Surrogate-model predictions

At the ML-predicted HSE06 level, the Li_i–Li_i pair in monoclinic hafnia shows a pairing energy (positive means attraction) for neutral pair from neutral constituents of 0.76 eV.